NiS2O8 (#12); ML-r²SCAN+U; valence-band hole effective mass 6.8 m_e
GaAl2Sb3 (gallium aluminum antimonide) (#9), iron atom occupying a gallium lattice site (Fe_Ga); ML-hybrid DFT (HSE06) (remark: further charges may be stable); (1-/0) level relative to the valence band maximum 0.25 eV
RaAs2O6 (#15), selenium atom occupying an arsenic lattice site (Se_As), at the chemical potential limit most favorable to the defect; ML-r²SCAN with HSE06 band edges (remark: further charges may be stable); ΔHf (EF = E_VBM + Eg/2) 1.10 eV
Co4Sr6Br3O11 (#11); ML-r²SCAN+U and HSE06; ε(0) 16.8
BaSbTe2H (P4/nmm); ML-r²SCAN+rVV10; estimated energy gap 0.33 eV
La-Ni-Zn compound La11Ni4Zn9 (#65), (100) surface plane; ML-DFT (r2SCAN); E_vac − EF 2.92 eV
PbKP3O9 (#2); ML-r²SCANh; ε(0) 9.7
Zn-Pd-Ga-Sn compound Zn2Pd4GaSn (#166); ML-DFT (r2SCAN); estimated energy gap 0.00 eV
a-SiO2–B2O3–P2O5 (79.5 mol% SiO2, 13.3 mol% B2O3, 7.2 mol% P2O5); ML-r²SCAN+rVV10 (remark: a learned potential made the glass); elastic modulus (E) 52.1 GPa
TiGeVO6 (#102); ML-r²SCAN+U; estimated energy gap 1.52 eV
Ga0.75Al0.25N/Al0.875In0.125N heterostructure, strained to In0.375Ga0.625N (0001); ML-HSE06 + spin-orbit coupling (remark: this method failed a lab check); conduction band offset ΔEc (positive if lower in the first layer) 0.44 eV
LiSb2P3O12 (#14); ML-r²SCAN, quasi-harmonic to first order; r²SCAN orientation-averaged coefficient of linear thermal expansion at room temperature 10.1 ppm/°C
Ni3Fe2Mn2BaGe6 (#194); ML-DFT (LDA); bulk modulus B0 137 GPa
C9H16Cl2PO8Pr (P-1); ML-r²SCAN+rVV10; valence-band hole effective mass 9.6 m_e
SrRu6Ge2 (strontium ruthenium germanide) (#123); ML-DFT (r2SCAN); formation energy -0.12 eV/atom
AuBi7As8S24 (#1); ML-DFT (r2SCAN); optical dielectric constant calculated with r2SCAN 10.7